Surrogate-model predictions

According to surrogate HSE06 hybrid DFT, a complex of Li on the La site and the O vacancy (Li_La–V_O) in hexagonal La₂O₃ has a binding energy of the complex (neutral pair from neutral constituents, positive if bound) of 6.45 eV.

According to estimated HSE06 hybrid DFT, a complex of Br on the O site and Si on the O site (Br_O–Si_O) in ZnO (zinc oxide) has a binding energy of the complex ((Br_O–Si_O) (q = +5) formed from Br_O (q = +1) + Si_O (q = +4), positive if bound) of -1.17 eV.